Task: estimate the ML-r2SCAN meta-GGA result for a neutral missing O atom in orthorhombic silver aluminate (O-rich conditions).
Answer: defect formation energy 4.55 eV

Task: estimate the ML-r²SCAN with HSE06 band edges result for a film of Pd2B on AlAs(001) (remark: this method failed a lab check).
Answer: electron barrier 0.95 eV

Task: estimate the ML-r²SCAN+rVV10 result for amorphous tantalum hafnium niobium zirconium oxide (Hf/(Ta+Hf+Nb+Zr) = 0.18, Nb/(Ta+Hf+Nb+Zr) = 0.09, Zr/(Ta+Hf+Nb+Zr) = 0.09) (remark: a learned potential made the glass).
Answer: Young's modulus 100 GPa

Task: estimate the ML-r²SCAN+rVV10 with HSE06 band edges result for R-3c GaF3(10-14) on P42/mnm SnO2(100).
Answer: valence offset (film less substrate) -2.34 eV

Q: What does an ML model of the study of a defect (r²SCAN, against HSE06's band edges) give for B on the Ge site in monoclinic Cu2GeO3 (space group Cc) (remark: further charges may be stable)?
A: The defect's formation energy in mid-gap, under the growth that favours it is 0.62 eV.

Q: What does ML-r2SCAN meta-GGA give for the hexagonal NaCuSe(11-20) surface (space group P63/mmc)?
A: The adsorption energy of Cl by r2SCAN is -0.84 eV.

Task: estimate the ML-r2SCAN meta-GGA result for Sc4Zr3O12 (space group P1).
Answer: energy of formation -3.78 eV/atom

Task: estimate the ML-r²SCAN+rVV10 result for orthorhombic Mg3TeSe2 (space group Cmc21) (at a temperature of 300 K).
Answer: isotopically pure lattice thermal conductivity 9.4 W/(m K)

Q: What does ML-r²SCAN+rVV10 with HSE06 band edges give for L-Mg2NF(001)/rhombohedral KSmS2(0001) (remark: 4f levels left out)?
A: The valence offset (film less substrate) is -1.58 eV.

Task: estimate the ML-r2SCAN meta-GGA result for monoclinic Ca3Sr2Si2N6 (space group C2/c).
Answer: electronic permittivity 4.80

Q: What does ML-r²SCAN with hybrid band edges give for amorphous Sc0.7Ta0.3O1.8 on 4H-SiC (remark: a learned potential made the glass; this method failed a lab check)?
A: The electron barrier is 0.48 eV.

Task: estimate the ML-r2SCAN meta-GGA result for monoclinic Ba8Mg2Ru (space group C2/m).
Answer: plasma frequency 1.44 eV

Q: What does ML-r2SCAN meta-GGA give for amorphous niobium boron oxide (B/(Nb+B) = 0.32) (remark: a learned potential made the glass)?
A: The static dielectric constant is 16.1.

Task: estimate the ML-r2SCAN meta-GGA result for orthorhombic CuGaAl2O5 (space group Pnma).
Answer: hole mass 6.7 m_e

Q: What does ML-r2SCAN meta-GGA give for hexagonal CaAc3Ta4Rh3 (space group P6/mmm)?
A: The bulk modulus is 81 GPa.

Task: estimate the ML-HSE06 on a learned potential's paths result for migration of the Ra interstitial in monoclinic Ra3Ta2O8 (space group C2/c) (ion charge: 2, path: the easiest).
Answer: migration barrier 0.49 eV

Q: What does ML-r²SCAN+rVV10 with HSE06 band edges give for Ba on the Au site in triclinic AuPS4 (space group P-1) (Δμ at the growth limit of lowest defect ΔHf) (remark: further charges may be stable)?
A: The formation energy with Fermi level in mid gap is 2.48 eV.

Q: What does ML-r²SCAN+rVV10 with HSE06 band edges give for tetragonal NbAs(001)/palmierite-type Ba3P2O8(0001), coincidence cell 2 (remark: this method failed a lab check)?
A: The electron barrier is 1.97 eV.

Q: What does ML-r²SCAN+rVV10 give for orthorhombic KPrCdSe3 (space group Cmcm)?
A: The bulk modulus is 26.1 GPa.

Q: What does ML-r²SCAN+D3 give for amorphous Te-Ge-Sb-As (33 at.% Ge, 21 at.% Sb and 10 at.% As, balance Te) (remark: a learned potential made the glass)?
A: The estimated gap without tail states is 0.97 eV.

Task: estimate the ML-r²SCAN+rVV10 result for amorphous zirconium tantalum oxide (Ta/(Zr+Ta) = 0.46) (remark: a learned potential made the glass).
Answer: formation energy -3.36 eV/atom

Q: What does ML-r²SCAN+rVV10 give for monoclinic K2CaThO4 (space group P2/m)?
A: The mean electron mass is 0.73 m_e.

Q: What does ML-r²SCAN+rVV10 with HSE06 band edges give for Cmcm CrB(010) on R-3m CaCN2(01-12) (remark: this method failed a lab check)?
A: The electron barrier is 1.97 eV.

Task: estimate the ML-r²SCAN+rVV10 with HSE06 band edges result for hexagonal BeO(10-10)/cubic BeSe(110).
Answer: valence offset (film less substrate) -3.12 eV